# Predictions of a model fitted to DFT for known or invented materials

AgBiS2 (silver bismuth sulfide) [Pnma] was studied in ML-r²SCAN and HSE06, where its static dielectric constant ε_0 equals 27.7.

Within ML-r²SCAN+U+rVV10 and HSE06, CsFeH4N4O14 [P-1] is found to have a static dielectric constant ε_0 of 5.24.

K23Bi9O24 (potassium bismuth oxide) [Cm] was studied in ML-HSE06 hybrid DFT, where its static dielectric constant ε_0 equals 8.3.

Within ML-r²SCAN and r²SCAN+rVV10, Sr2CdAsSb [P1] is found to have a static dielectric constant ε_0 of 17.5.

Within ML-r²SCANh, Rb2TiCl4F2 [C2/m] is found to have a static dielectric constant ε_0 of 7.4.

Ag8Ge4Se3S8O [P-1] was studied in ML-r²SCAN and r²SCAN+rVV10, where its static dielectric constant ε_0 equals 10.9.

K2O3 (potassium oxide) [Fdd2] was studied in ML-r2SCAN meta-GGA, where its static dielectric constant ε_0 equals 5.59.

Within ML-r2SCAN meta-GGA, Y3Ga3Ir2O12 [Ia-3d] is found to have a static dielectric constant ε_0 of 12.6.

FeAs(SO4)3 [R3c] was studied in ML-r²SCAN+U and HSE06, where its static dielectric constant ε_0 equals 8.9.

Ag2FeAlO4 (silver iron aluminum oxide) [P-3m1] was studied in ML-r²SCAN+U and PBEsol+U, where its static dielectric constant ε_0 equals 13.0.

Within ML-r²SCAN and r²SCAN+rVV10, K2HgTe (potassium mercury telluride) [Fm-3m] is found to have a static dielectric constant ε_0 of 12.9.

BaZnSn2S6 (barium zinc tin sulfide) [C2/c] was studied in ML-r²SCAN and r²SCAN+rVV10, where its static dielectric constant ε_0 equals 11.1.

Within ML-r2SCAN meta-GGA, Pt(SO3)2 [P21/c] is found to have a static dielectric constant ε_0 of 6.28.

Within ML-r2SCAN meta-GGA, C4H7KO6 [Cc] is found to have a static dielectric constant ε_0 of 4.69.

CsMoSbO6 [Ima2] was studied in ML-r2SCAN meta-GGA, where its static dielectric constant ε_0 equals 17.3.

Within ML-r²SCAN and HSE06, Sr4Pd2Se3O12 [C2/c] is found to have a static dielectric constant ε_0 of 9.3.

C7H9ClN4O2 [P-1] was studied in ML-r2SCAN meta-GGA, where its static dielectric constant ε_0 equals 4.29.

Within ML-r²SCAN and r²SCAN+rVV10, Cs2Na3Sb3TeAs4 [P-1] is found to have a static dielectric constant ε_0 of 10.9.

VFeBi7Sb7O32 [C2] was studied in ML-r2SCAN meta-GGA, where its static dielectric constant ε_0 equals 34.6.

Within ML-r²SCANh, BaPt2S4 [P21/m] is found to have a static dielectric constant ε_0 of 13.7.

Within ML-r²SCAN and r²SCAN+rVV10, C11H20AuClN4O [P2] is found to have a static dielectric constant ε_0 of 3.95.

CaZnAsO [P-3m1] was studied in ML-r2SCAN meta-GGA, where its static dielectric constant ε_0 equals 13.2.

Within ML-r²SCAN and r²SCAN+rVV10, Li2MgSiSe4 [I-42m] is found to have a static dielectric constant ε_0 of 7.1.

Sc3Hg2P3Se9S6 [Cc] was studied in ML-r2SCAN meta-GGA, where its static dielectric constant ε_0 equals 11.0.

Fe2W3O12 (iron tungsten oxide) [R-3] was studied in ML-r²SCAN+U and HSE06, where its static dielectric constant ε_0 equals 8.2.

BaGa2Te2Se2 [Cccm] was studied in ML-r²SCAN and r²SCAN+rVV10, where its static dielectric constant ε_0 equals 10.2.

Ba2(BO3)Cl [P-3m1] was studied in ML-r2SCAN meta-GGA, where its static dielectric constant ε_0 equals 9.2.

GdSc7O12 (gadolinium scandium oxide) [C2/m] was studied in ML-r²SCAN and HSE06, where its static dielectric constant ε_0 equals 17.9.

PuO2 (plutonium oxide) [R-3m] was studied in ML-r²SCAN and r²SCAN+rVV10, where its static dielectric constant ε_0 equals 20.1.

Within ML-r²SCAN+U and HSE06, ScSrNiF6 (scandium strontium nickel fluoride) [Cm] is found to have a static dielectric constant ε_0 of 8.2.

Within ML-r²SCANh, Na2Ti4O9 (sodium titanium oxide) [P-3c1] is found to have a static dielectric constant ε_0 of 22.4.

Within ML-r²SCAN and r²SCAN+rVV10, Al2GeTe4 [I-4] is found to have a static dielectric constant ε_0 of 17.0.